Estimates, from a fitted model

# ML-estimated volume per atom [Å³/atom]
V0.96Li0.04O is 9.42
Cl6Mo is 25.9
As4Cd3Cu6Se12 is 23.2
BiSe3Tl is 28.1
Cl3H2KO9 is 14.15
KH7C7SeO6 is 11.04
Mo3O12Rb2Ti is 16.44
orthorhombic CuGeK2 (Cmcm) is 30.4
Ba9N12Zr2 is 21.0
BrFeMo2O5 is 15.23
AsCu4S4Tl is 19.31
TlC0.9Ge0.1N is 21.4
BaCdN3 is 17.37
Cr2I2O7V2 is 15.86
cubic Ni0.67Fe0.33O (Fm-3m) is 9.53
As2LuPd4 is 16.50
Gd0.5Nd0.5MnO3 is 11.84
rhombohedral AlHo3O6 (R-3) is 13.07
BiO6PSr2 is 15.11
Bi3Ge5N9O is 14.47
N5O14Pr is 13.20
monoclinic AlAs3Rb6 (P21/m) is 36.0
C4H2TeSe is 16.94
Cs2SiH16C6Cl4 is 14.06
NbSiTe is 20.5
BaLaO6RbW is 15.97
Ba7B4Te13 (C2/c) is 35.4
C0.9NO0.1Cl is 18.40
AlCl6K2Li is 23.6
CdS0.5Te0.5 is 28.8
Cs3HO3Si is 22.9
Cs2NaY0.99Pd0.01Cl6 is 30.9